TmHBr [No. 129] (room temperature) — ML-estimated unit-cell parameter c: 10.63 ångströms